Estimated by a model fitted to DFT

With ML-predicted r2SCAN+rVV10, we obtain for the tetragonal Mo3B2(110)/cubic Nb3Sn(110) interface an ideal work of separation (W_sep) of 6.1 J m⁻².
Calculations on the orthorhombic Ag3Sn(100)/trigonal TiTe2(0001) interface with ML-predicted r2SCAN+rVV10 yield an ideal work of separation (W_sep) of 0.66 J m⁻².
With ML-predicted r2SCAN+rVV10, we obtain for the monoclinic Cu2GeS3(010)/orthorhombic GdAlO3(100) interface an ideal work of separation (W_sep) of 1.33 J m⁻².
Calculations on Pm-3m CuAu3(110) on P6/mmm BaAg5(0001) with ML-predicted r2SCAN+rVV10 yield an ideal work of separation (W_sep) of 2.29 J m⁻².
With ML-predicted r2SCAN+rVV10, we obtain for P63/mmc Sr(10-11) on P-3m1 MgBr2(0001) (remark: this method failed a lab check: work of separation) an ideal work of separation (W_sep) of 0.29 J m⁻².
With ML-predicted r2SCAN+rVV10, we obtain for I4/mmm Ba4As2O(110) on Fm-3m K2Se(111) an ideal work of separation (W_sep) of 0.46 J m⁻².
With ML-predicted r2SCAN+rVV10, we obtain for I4/mcm CuAl2(110) on P42/mnm MoO2(101) an ideal work of separation (W_sep) of 2.6 J m⁻².
Calculations on Immm Nb3B4(001) on Pm-3m TmMg(110) with ML-predicted r2SCAN+rVV10 yield an ideal work of separation (W_sep) of 3.39 J m⁻².
With ML-predicted r2SCAN+rVV10, we obtain for the Cu(001)–TiAl-terminated Ti3AlN(111) interface (remark: this method has passed no lab check, and failed one on pairs that react) a separation work of 3.95 J m⁻².
With ML-predicted r2SCAN+rVV10, we obtain for the cubic ErSb(100)/bcc Cs(110) interface an ideal work of separation (W_sep) of 0.57 J m⁻².
Calculations on I4/mcm Ta2B(001) on P-3m1 SrZn2As2(10-11) with ML-predicted r2SCAN+rVV10 (remark: this method failed a lab check: work of separation) yield an ideal work of separation (W_sep) of 2.03 J m⁻².
With ML-predicted r2SCAN+rVV10, we obtain for the orthorhombic CaTi2O4(021)/cubic GaAs(110) interface (remark: this method failed a lab check: work of separation) an ideal work of separation (W_sep) of 1.89 J m⁻².
Calculations on Immm V3B4(001) on Cmcm LaRh(010) with ML-predicted r2SCAN+rVV10 yield an ideal work of separation (W_sep) of 2.84 J m⁻².
With ML-predicted r2SCAN+rVV10, we obtain for the β-Co(100)/orthorhombic RuAs2(101) interface (remark: this method failed a lab check: work of separation) an ideal work of separation (W_sep) of 2.89 J m⁻².
With ML-predicted r2SCAN+rVV10, we obtain for the MAX-phase Ti2GaN(0001)/trigonal SiTe2(10-10) interface an ideal work of separation (W_sep) of 3.26 J m⁻².
Calculations on P4/mmm TiAlN2(001) [rock salt (100)] on Fd-3m LuIr2(110) with ML-predicted r2SCAN+rVV10 yield an ideal work of separation (W_sep) of 3.34 J m⁻².